{"compound": "Na6B2N", "space_group": "P-3m1", "method": "ML-DFT-r2SCAN", "volume [Å³ per atom]": 24.1}
{"compound": "KLi2TlF6", "space_group": "R3", "method": "ML-r2SCAN shifted to the HSE06 gap", "onset of direct absorption at 10 per μm [eV]": 5.82}